Machine-learning estimates, not calculations

According to ML-estimated HSE06, Fe on Al's site next to interstitial O in α-Al2O3 [R-3c] has an E$_{b}$ ((Fe$_{Al}$–O$_{i}$)$^{3-}$ from Fe$_{Al}^{-}$ + O$_{i}^{2-}$, positive means attraction) of -0.06 eV.
According to surrogate HSE06, a vacancy of Zr next to interstitial Li in monoclinic ZrO2 [P21/c] (remark: shallow levels aren't counted) has a (-/3-) defect level above the top of the valence band of 1.74 eV.
According to ML-predicted HSE06, a Ca-for-Ce substitution neighboring an Al-for-Ce substitution in ceria (CeO$_{2}$) [Fm$\bar{3}$m, #225] (remark: shallow levels aren't counted) has a (0/-) defect level above the top of the valence band of 1.01 eV.
At the estimated HSE06 level, a Zn-for-La substitution neighboring a Ga-for-O substitution in rhombohedral LaAlO$_{3}$ shows an E$_{b}$ ((Ga$_{O}$–Zn$_{La}$)$^{2+}$ from Ga$_{O}^{3+}$ + Zn$_{La}^{-}$, positive means attraction) of 2.33 eV.
According to ML-predicted HSE06, an interstitial Mn atom neighboring a Sc-for-Ga substitution in GaN (remark: shallow levels aren't counted) has a (3+/2+) defect level above the top of the valence band of 0.6 eV.
At the surrogate HSE06 level, a P-for-W substitution neighboring a Cd-for-W substitution in 2H-WS$_{2}$ shows an E$_{b}$ (neutral defects, positive means attraction) of 0.58 eV.
According to ML-estimated HSE06, a Sc-for-Al substitution neighboring a Fe-for-Al substitution in AlN (remark: shallow levels aren't counted) has a (+/0) defect level above the top of the valence band of 0.49 eV.
At the ML-estimated HSE06 level, a Ni-for-W substitution neighboring an As-for-Se substitution in 2H-WSe$_{2}$ [P6$_{3}$/mmc, #194] shows an E$_{b}$ ((As$_{Se}$–Ni$_{W}$)$^{-}$ from As$_{Se}^{-}$ + Ni$_{W}^{0}$, positive means attraction) of 0.12 eV.
At the estimated HSE06 level, a Si-on-N antisite defect neighboring a Ga-for-Si substitution in β-Si$_{3}$N$_{4}$ [P6$_{3}$/m, #176] shows an E$_{b}$ ((Ga$_{Si}$–Si$_{N}$)$^{2-}$ from Ga$_{Si}^{-}$ + Si$_{N}^{-}$, positive means attraction) of -0.48 eV.
At the ML-predicted HSE06 level, a Zn substitutional neighboring an Al substitutional in Si shows an E$_{b}$ (neutral defects, positive means attraction) of 1.17 eV.
At the surrogate HSE06 level, a Zn substitutional neighboring an As substitutional in Ge shows an E$_{b}$ (neutral defects, positive means attraction) of 1.62 eV.
At the ML-HSE06 level, an interstitial Fe atom neighboring a S-for-O substitution in zircon (ZrSiO$_{4}$) shows an E$_{b}$ ((S$_{O}$–Fe$_{i}$)$^{2+}$ from S$_{O}^{0}$ + Fe$_{i}^{2+}$, positive means attraction) of 0.53 eV.
At the ML-predicted HSE06 level, a vacancy on the As sublattice neighboring a Se-for-As substitution in GaAs shows an E$_{b}$ ((Se$_{As}$–V$_{As}$)$^{2+}$ from Se$_{As}^{+}$ + V$_{As}^{+}$, positive means attraction) of -0.04 eV.
According to ML-HSE06, a vacancy on the N sublattice neighboring a La-for-B substitution in hexagonal BN (remark: shallow levels aren't counted) has a (+/0) defect level above the top of the valence band of 2.97 eV.
At the surrogate HSE06 level, a Si-for-Ge substitution neighboring a Na-for-Ge substitution in tetragonal GeO$_{2}$ shows an E$_{b}$ ((Na$_{Ge}$–Si$_{Ge}$)$^{-}$ from Na$_{Ge}^{-}$ + Si$_{Ge}^{0}$, positive means attraction) of 0.45 eV.
According to ML-predicted HSE06, Li on C's site next to a vacancy of Si in 4H-SiC [P63mc] (remark: shallow levels aren't counted) has a (2-/3-) defect level above the top of the valence band of 2.81 eV.
At the surrogate r²SCAN level, Sb migration by the vacancy mechanism in Pt [Fm-3m] (fcc, on Pt's site, paired with a vacancy of Pt) shows a migration barrier of 1.31 eV.
At the ML-predicted HSE06 level, interstitial Hf neighboring a Te-for-O substitution in monoclinic HfO$_{2}$ (remark: shallow levels aren't counted) shows a (-/2-) defect level above the top of the valence band of 5.45 eV.
According to surrogate HSE06, a La-for-Ga substitution neighboring a C-for-Ga substitution in β-Ga$_{2}$O$_{3}$ [C2/m, #12] has an E$_{b}$ (Fermi level at the host's own trapped hole's level, positive means attraction) of 0.62 eV.
According to surrogate HSE06, a Te-for-O substitution neighboring a Ga-for-Sn substitution in rutile SnO$_{2}$ has an E$_{b}$ (neutral defects, positive means attraction) of 1.73 eV.
At the surrogate HSE06 level, Zn on In's site next to interstitial C in bixbyite In2O3 [Ia-3] shows an E$_{b}$ ((Zn$_{In}$–C$_{i}$)$^{+}$ from Zn$_{In}^{-}$ + C$_{i}^{2+}$, positive means attraction) of 1.87 eV.
At the ML-predicted HSE06 level, Cl on O's site next to interstitial Zn in wurtzite ZnO [P63mc] (remark: shallow levels aren't counted) shows a (3+/+) defect level above the top of the valence band of 2.31 eV.
According to ML-estimated HSE06, As on Cu's site next to Zr on Cu's site in Cu2O [Pn-3m] has an E$_{b}$ ((As$_{Cu}$–Zr$_{Cu}$)$^{2+}$ from As$_{Cu}^{+}$ + Zr$_{Cu}^{+}$, positive means attraction) of -0.24 eV.
At the ML-estimated HSE06 level, Na on Ca's site next to Ti on Ca's site in CaF2 [Fm-3m] shows an E$_{b}$ ((Na$_{Ca}$–Ti$_{Ca}$)$^{2-}$ from Na$_{Ca}^{-}$ + Ti$_{Ca}^{-}$, positive means attraction) of -0.27 eV.
According to ML-estimated r²SCAN, B migration by the interstitial mechanism in CdTe [F-43m] (zinc-blende, charge 0) has a migration barrier of 0.76 eV.
According to surrogate HSE06, an interstitial N atom neighboring a Te substitutional in C [Fd$\bar{3}$m, #227] (remark: shallow levels aren't counted) has a (0/-) defect level above the top of the valence band of 4.44 eV.
According to estimated HSE06, a vacancy of Zn next to a vacancy of Zn in ZnTe [F-43m] has an E$_{b}$ ((V$_{Zn}$–V$_{Zn}$)$^{2-}$ from V$_{Zn}^{-}$ + V$_{Zn}^{-}$, positive means attraction) of 0.39 eV.
According to ML-estimated HSE06, a Zn-for-Si substitution neighboring a Li-for-Si substitution in α-quartz SiO$_{2}$ (remark: shallow levels aren't counted) has a (0/-) defect level below the bottom of the conduction band of 5.27 eV.
At the ML-HSE06 level, an interstitial Cl atom neighboring a Re-for-Hf substitution in hafnon (HfSiO$_{4}$) shows an E$_{b}$ ((Re$_{Hf}$–Cl$_{i}$)$^{3-}$ from Re$_{Hf}^{2-}$ + Cl$_{i}^{-}$, positive means attraction) of 0.64 eV.
According to ML-HSE06, interstitial C next to interstitial O in hexagonal La2O3 [P-3m1] has an E$_{b}$ ((C$_{i}$–O$_{i}$)$^{4-}$ from C$_{i}^{2-}$ + O$_{i}^{2-}$, positive means attraction) of -0.04 eV.
According to ML-HSE06, F on P's site next to Zr on In's site in zinc-blende InP [F-43m] (remark: shallow levels aren't counted) has a (3+/+) defect level above the top of the valence band of 0.5 eV.
At the ML-predicted r²SCAN level, diffusion of As-site C via As vacancies in AlAs (neutral) shows a migration barrier of 2.58 eV.